Estimates for ideal, clean interfaces

surrogate r2SCAN+rVV10 gives C2/m Gd₃BiO₃(100)/Pnma CuSbS₂(001) an ideal work of separation of 0.98 J/m2.
surrogate r2SCAN+rVV10 predicts that the La₂SiO₅(−101)/CuZn(110) interface (remark: this method failed a lab check: a work of adhesion's change between two substrates) has an ideal work of separation of 0.92 J/m2.
surrogate r2SCAN+rVV10 predicts that P6/mmm ThIr₅(0001)/P6₃/mmc Ti₂GaC(0001) has an ideal work of separation of 6.43 J/m2.
surrogate r2SCAN+rVV10 predicts that P6₄22 TaSi₂(10-10)/I4/mcm W₅Si₃(100) has an ideal work of separation of 3.43 J/m2.
surrogate r2SCAN+rVV10 predicts that Fm-3m Co2MnGa(100) on I4/mcm Cr5B3(101) has an ideal work of separation of 5.68 J/m2.
surrogate r2SCAN+rVV10 predicts that Fm-3m VN(100)/Fm-3m Pb(111) has an ideal work of separation of 0.87 J/m2.
surrogate r2SCAN+rVV10 gives I4/mcm Mo₂B(001)/P6/mmm NbAu₂(10-10) an ideal work of separation of 4.75 J/m2.
surrogate r2SCAN+rVV10 gives P6/mmm MgB₂(10-11)/Fd-3m HfMo₂(110) an ideal work of separation of 4.01 J/m2.
surrogate r2SCAN+rVV10 gives the B-terminated AlB₂(0001)/CuZn(110) interface (remark: this method has passed no lab check, and failed one on pairs that react) an ideal work of separation of 2.82 J/m2.
surrogate r2SCAN+rVV10 gives P-3m1 PtTe₂(0001)/P6₃/mmc WB₂(0001) an ideal work of separation of 2.13 J/m2.
surrogate r2SCAN+rVV10 gives Fm-3m Au(100) on P63mc MoN(10-11) an ideal work of separation of 2.5 J/m2.
surrogate r2SCAN+rVV10 predicts that Fm-3m Li₃Sb(110)/Fm-3m Mg₂Si(110) has an ideal work of separation of 1.67 J/m2.
surrogate r2SCAN+rVV10 gives the tetragonal zirconia-structured HfO₂(001)/Au(111) interface (remark: this method failed a lab check: a work of adhesion's change between two substrates) an ideal work of separation of 0.61 J/m2.
surrogate r2SCAN+rVV10 predicts that Cmcm YSi(010) on P6/mmm BaAg5(0001) has an ideal work of separation of 1.68 J/m2.
surrogate r2SCAN+rVV10 predicts that Fm-3m Ag(111) on P6/mmm YCu5(0001) has an ideal work of separation of 2.85 J/m2.
surrogate r2SCAN+rVV10 gives P4/mmm TaRu(101)/F-43m YNiSb(100) (remark: this method failed a lab check: work of separation) an ideal work of separation of 2.89 J/m2.